Bi2Se2S [P-43m, No. 215], neutral vacancy on the Bi sublattice, Bi-rich limit | ML-DFT (r2SCAN) | formation enthalpy 2.66 eV
a-SiO2/(In,Y)Ox/a-HfO2 (In:Y = 50:50 in the interlayer) | ML-DFT (r2SCAN) (remark: a learned potential made the glass; this method failed a lab check; the HfO2 is largely crystalline) | Vt shift -0.263 V
Al0.0625Ga0.9375As0.25Sb0.75/InP heterostructure, (001) orientation, at the in-plane lattice constant of Al0.4375Ga0.5625Sb | ML-HSE06 + spin-orbit coupling (remark: this method failed a lab check) | band offset VBM(Al0.0625Ga0.9375As0.25Sb0.75) − VBM(InP) 0.72 eV
Cs2ZnSiTe4 [I-42m, No. 121], Al-for-Si substitution | ML-hybrid DFT (HSE06) (remark: further charges may be stable) | E(0/-) - E_VBM 0.36 eV
Ba3Sc2H2O5 [I4/mmm, No. 139] | ML-DFT (r2SCAN) | shear elastic modulus 44.9 GPa
melt-quenched amorphous Ge–Si–Sb–Te–S (26 at.% Ge, 22 at.% Si, 4 at.% Sb, 25 at.% Te and 23 at.% S) | an ML model of a learned potential | mass per unit volume 3.81 g cm⁻³
UIr2SiC [Cmcm], (001) surface | ML-RPBE | E_ads of OH (RPBE) -1.12 eV
Lu3In2Sn2BiSb2O15 [P-1, No. 2] | ML-DFT (r2SCAN) | mh* 2.47 mₑ
Cu3SnO2(PO4)2 [P-1, No. 2] | ML-r²SCAN and HSE06 | clamped-ion dielectric permittivity ε(∞) 3.33
Tc2AlRh16 [R3m, No. 160], interchange of one Rh atom and one Al atom, charge: 0 | ML-DFT (r2SCAN) | defect formation energy E_form of a closely spaced antisite pair 0.16 eV
Li8As2Te [R-3m, No. 166], (01-12) surface | ML-r²SCAN+rVV10 | surface energy 0.55 J/m²
CaVGa8Si3O21 [P21/c, No. 14], P-for-O substitution, optimal growth conditions for forming the defect | ML-r²SCAN with HSE06 band edges (remark: further charges may be stable) | formation energy ΔEf with the Fermi level at the center of the bandgap 3.78 eV